CuSrGeS₄ (space group Imma, #74) / ML-DFT (r2SCAN) / first-moment Debye temperature 374 K
SnGe₃O₇ (space group P1̄, #2) / ML-r2SCAN+U / first-moment Debye temperature 754 K
α-K₂AgF₄ / ML-DFT (r2SCAN) / first-moment Debye temperature 340 K
AuTeS₂ (space group R3̄m, #166) / ML-DFT (r2SCAN) / first-moment Debye temperature 286 K
CaSeO₄ (space group Pnma, #62) / ML-DFT (r2SCAN) / first-moment Debye temperature 745 K
HgTeO4 (space group Pnma) / ML-DFT (r2SCAN) / first-moment Debye temperature 662 K
PbMg₂₄Zn₇O₃₂ (space group Pm3̄m, #221) / ML-DFT (r2SCAN) / first-moment Debye temperature 679 K
CsNaSe (space group Pmm2, #25) / ML-r2SCAN+rVV10 / first-moment Debye temperature 199 K
Mg₄Te₃S (space group Pmm2, #25) / ML-r2SCAN+rVV10 / first-moment Debye temperature 343 K
Ba₂ZnO₃ (space group Cmc2₁, #36) / ML-DFT (r2SCAN) / first-moment Debye temperature 424 K
BeZnSi₂As₄ (space group I4̄, #82) / ML-DFT (r2SCAN) / first-moment Debye temperature 494 K
Zn(BF₄)₂ (space group C2/c, #15) / ML-r2SCAN+U+rVV10 / first-moment Debye temperature 871 K
SrGeSO₆ (space group P312, #149) / ML-DFT (r2SCAN) / first-moment Debye temperature 896 K
pyrochlore Pt₂In₂O₇ / ML-r2SCAN+U / first-moment Debye temperature 745 K
ZnSF₆ (space group P1̄, #2) / ML-r2SCAN+U / first-moment Debye temperature 583 K
RbYS₂ (space group R3̄m, #166) / ML-r2SCAN+rVV10 / first-moment Debye temperature 319 K
CaPt2Ge2 (space group P-1) / ML-DFT (r2SCAN) / first-moment Debye temperature 274 K
BaPd₉Si₄ (space group I4/mcm, #140) / ML-DFT (r2SCAN) / first-moment Debye temperature 324 K
Cu₄HfTe₄ (space group P4̄3m, #215) / ML-r2SCAN+rVV10 / first-moment Debye temperature 237 K
Pd₁₆Te₇ (space group I4̄3m, #217) / ML-DFT (r2SCAN) / first-moment Debye temperature 220 K
Li14Cd2O9 (space group P-3) / ML-DFT (r2SCAN) / first-moment Debye temperature 751 K
K₂Ag₂HfS₄ (space group C222, #21) / ML-DFT (r2SCAN) / first-moment Debye temperature 294 K
PdSi₃As₂ (space group P1, #1) / ML-DFT (r2SCAN) / first-moment Debye temperature 480 K
VRh₈ (space group I4/mmm, #139) / ML-DFT (r2SCAN) / first-moment Debye temperature 334 K
NdTaO₄ (space group I4/mcm, #140) / ML-DFT (r2SCAN) / first-moment Debye temperature 668 K
AgFeSeO (space group I2₁2₁2₁, #24) / ML-DFT (r2SCAN) / first-moment Debye temperature 384 K
SrPd₂ (space group Imma, #74) / ML-DFT (r2SCAN) / first-moment Debye temperature 217 K
MnSb₂Se₄ (space group C2/m, #12) / ML-r2SCAN+rVV10 / first-moment Debye temperature 231 K
Rb4Cu2HgO4 (space group Pbam) / ML-r2SCAN+U / first-moment Debye temperature 380 K
TiSi₃ (space group Cmcm, #63) / ML-DFT (r2SCAN) / first-moment Debye temperature 557 K
NbOCl₃ (space group P4̄2₁m, #113) / ML-r2SCAN+rVV10 / first-moment Debye temperature 463 K
double perovskite Tl₂NiMnO₆ / ML-r2SCAN+U / first-moment Debye temperature 621 K